{"formula": "Nb3Tm2Ru2", "sg": "C2/c", "case": "(100) surface", "xc": "ML-DFT-r2SCAN", "work function φ [eV]": 3.2}
{"formula": "MgScCu3Ge", "sg": "P63/mmc", "case": "(10-10) surface", "xc": "ML-DFT-r2SCAN", "work function φ [eV]": 3.7}
{"formula": "RuSn", "sg": "Pnma", "case": "(100) surface", "xc": "ML-DFT-PBEsol", "work function φ [eV]": 4.5}
{"formula": "RaSc2Os", "sg": "P4/nmm", "case": "(001) surface", "xc": "ML-DFT-r2SCAN", "work function φ [eV]": 2.4}
{"formula": "LaMn2Ge2", "sg": "I4/mmm", "case": "(101) surface", "xc": "ML-DFT-r2SCAN", "work function φ [eV]": 3.8}
{"formula": "TiSnSb", "sg": "P4/nmm", "case": "(112) surface", "xc": "ML-DFT-r2SCAN", "work function φ [eV]": 4.4}
{"formula": "Na7Mn5", "sg": "C2/m", "case": "(001) surface", "xc": "ML-r²SCAN+rVV10", "work function φ [eV]": 2.6}
{"formula": "Ti2TaCu", "sg": "P4/mmm", "case": "(112) surface", "xc": "ML-RPBE", "work function φ [eV]": 3.9}